Estimates, from a fitted model

Columns: ML-estimated band-gap energy [electronvolts]; ML-estimated high-frequency dielectric constant
La2BiCuSe5 1.00, 11.4
CaO3Pb 2.32, 5.1
Cs3Sb1.06Bi0.94Cl9 (#150) 2.80, 3.60
Eu5Hf3N9 1.55, 9.2
Cr2SbS2Br3 1.28, 7.1
Ca2Ta1.8Nb0.2O7 4.06, 4.19
TiCuO2 1.80, 7.7
RbGaZnSe3 2.62, 4.79
ZnCu2O3 1.35, 6.3
CCa3.6N4Sr0.4 2.81, 4.40
Ag2ZrF2(SO3)2 3.53, 3.34
Mg3Ba5O8 5.05, 3.55
Cd4Hg0.5Mg0.5Te5 (#216) 1.31, 7.4
Al0.08In0.92Sb 0.36, 14.6
Sr2MnAg1.81K0.05Se2O2 1.27, 6.5
Sr2SmNbO6 3.86, 4.28
NaInZnS3 3.06, 4.45
NaZnPS4 3.39, 4.38
AuCeN2 1.25, 12.3
Pr2(SO4)3 7.03, 2.86
Zn0.62Hg0.38Se 1.05, 7.7
BiI0.7Br0.3O 1.80, 7.1
CsAgSnSe3 1.65, 5.7
Tm(TlO)3 2.07, 6.4